Output of a DFT surrogate for possibly hypothetical materials:

1. NbPd3/InAlAs2(001) metal-semiconductor junction: ML-r²SCAN interfacial energy per unit area (γ_int) 0.5 J m⁻²
2. ScGa/InGaP2(110) metal-semiconductor junction: ML-r²SCAN interfacial energy per unit area (γ_int) -0.5 J m⁻²
3. BePd/6H-SiC(000-1) metal-semiconductor junction: ML-r²SCAN interfacial energy per unit area (γ_int) 1.6 J m⁻²
4. Hf2Ga on CdZnTe2(001): ML-r²SCAN interfacial energy per unit area (γ_int) 0.3 J m⁻²
5. ErAs on Si(110): ML-r²SCAN interfacial energy per unit area (γ_int) 1.2 J m⁻²
6. ErAs/H-terminated diamond(001) metal-semiconductor junction: ML-r²SCAN interfacial energy per unit area (γ_int) 1.6 J m⁻²
7. TiAl on AlN(0001): ML-r²SCAN interfacial energy per unit area (γ_int) 1.7 J m⁻²
8. Au5Sn/Cd2SeTe(001) metal-semiconductor junction: ML-r²SCAN interfacial energy per unit area (γ_int) 0.3 J m⁻²
9. Ni3Si/InAs(001) metal-semiconductor junction: ML-r²SCAN interfacial energy per unit area (γ_int) 1.2 J m⁻²
10. V/In2AsP(001) metal-semiconductor junction: ML-r²SCAN interfacial energy per unit area (γ_int) -0.3 J m⁻²
11. RuGa/AlN(0001) metal-semiconductor junction: ML-r²SCAN interfacial energy per unit area (γ_int) 2.2 J m⁻²
12. Sn4As3/c-BN(110) metal-semiconductor junction: ML-r²SCAN interfacial energy per unit area (γ_int) 3.5 J m⁻²
13. YIn/ZnS(001) metal-semiconductor junction: ML-r²SCAN interfacial energy per unit area (γ_int) -1.6 J m⁻²
14. TiAl2/6H-SiC(000-1) metal-semiconductor junction: ML-r²SCAN interfacial energy per unit area (γ_int) 1.6 J m⁻²
15. Rh/F-terminated diamond(110) metal-semiconductor junction: ML-r²SCAN interfacial energy per unit area (γ_int) -2.4 J m⁻²
16. TiPt8 on ZnTe(001): ML-r²SCAN interfacial energy per unit area (γ_int) 0.7 J m⁻²
17. Hf5Sn3 on AlP(001): ML-r²SCAN interfacial energy per unit area (γ_int) 0.4 J m⁻²
18. VSi2/Ga2AsP(001) metal-semiconductor junction: ML-r²SCAN interfacial energy per unit area (γ_int) 1.6 J m⁻²
19. Zr3Au/Ge(001) metal-semiconductor junction: ML-r²SCAN interfacial energy per unit area (γ_int) -0.6 J m⁻²
20. Nb3Ga on 4H-SiC(000-1): ML-r²SCAN interfacial energy per unit area (γ_int) 1.4 J m⁻²
21. Hf5Ge3/GaN(000-1) metal-semiconductor junction: ML-r²SCAN interfacial energy per unit area (γ_int) 0.6 J m⁻²
22. La4Rh3/β-Ga2O3(-201) metal-semiconductor junction: ML-r²SCAN interfacial energy per unit area (γ_int) -3.7 J m⁻²
23. ErPt3 on Si(001), with segregated Mo: ML-r²SCAN interfacial energy per unit area (γ_int) 0.0 J m⁻²
24. Pt3In/BeTe(001) metal-semiconductor junction: ML-r²SCAN interfacial energy per unit area (γ_int) 0.5 J m⁻²
25. Tl/Ga2AsP(110) metal-semiconductor junction: ML-r²SCAN interfacial energy per unit area (γ_int) 0.8 J m⁻²
26. ScIr/GaN(0001) metal-semiconductor junction: ML-r²SCAN interfacial energy per unit area (γ_int) 1.3 J m⁻²
27. Ti2N on Cd2SeTe(110): ML-r²SCAN interfacial energy per unit area (γ_int) 0.8 J m⁻²
28. ScRh/AlN(0001) metal-semiconductor junction: ML-r²SCAN interfacial energy per unit area (γ_int) 2.0 J m⁻²
29. MnNi3/Si(111) metal-semiconductor junction: ML-r²SCAN interfacial energy per unit area (γ_int) 0.1 J m⁻²
30. TiRh3/c-BN(001) metal-semiconductor junction: ML-r²SCAN interfacial energy per unit area (γ_int) 3.6 J m⁻²
31. Sc5Si3/Si(110) metal-semiconductor junction, with Al segregated at the interface: ML-r²SCAN interfacial energy per unit area (γ_int) 0.6 J m⁻²
32. Pd2Ge/Ge(111) metal-semiconductor junction: ML-r²SCAN interfacial energy per unit area (γ_int) 0.7 J m⁻²